| Crystal | Symmetry | Method | Remark | Result |
|---|---|---|---|---|
| Y2PtSi2 | Immm | ML-r2SCAN | - | Debye temperature θ_D 372 K |
| SrFeOS | P63mc | ML-r²SCAN shifted to the HSE06 gap | - | refractive index at 589 nm (E ⊥ c) 2.42 |
| TmTiV2Zn3C2 | P-43m | ML-r2SCAN | 4f moments left out | degree of spin polarization of the current -8 % |
| SrV4O8 | C2/m | ML-r²SCAN+U shifted to the HSE06 gap | - | direct absorption edge (α = 10 μm⁻¹) 1.89 eV |
| Ba2LaThSiO8 | Imma | ML-r2SCAN | - | highest infrared-active longitudinal optical mode frequency 866 cm⁻¹ |
| Sr3S4Si4 | C2/m | ML-r2SCAN | - | longitudinal speed of sound 5.28 km s⁻¹ |
| CaNiPtO4 | Imma | ML-r²SCAN+U | - | Pugh's ductility index (B/G) 4.11 |
| PtSr4Y | C2/m | ML-r2SCAN | - | density of states at the Fermi energy 0.79 per eV per atom |
| AcRuSb2 | I4/mmm | ML-r2SCAN | - | optical reflectivity R at 550 nm 49.6 % |
| TiSb3Si2 | Pmm2 | ML-r2SCAN | - | cohesive energy per atom 3.71 eV atom⁻¹ |
| WCoPt2 | I4/mmm | ML-r2SCAN | - | largest principal value of ω_p 4.20 eV |
| full-Heusler Co2FeAl | - | ML-r2SCAN | - | largest gap in the phonon spectrum 21 cm⁻¹ |
| Y6C2Br7 | C2/m | ML-r²SCAN+rVV10 | - | theoretical density 4.96 g/cm^3 |
| La6C2NSe3 | C2/m | ML-r2SCAN | - | ρ_0λ product 38.9 ×10⁻¹⁶ Ω m² |
| NaBiTc2O6 | P21/m | ML-r2SCAN | - | phonon free energy F_ph(50 K) 61.7 meV per atom |
| Sr3La5ScInSe2N | P2/m | ML-r²SCAN+rVV10 | - | root-mean-square Fermi velocity 2.34 ×10⁵ m/s |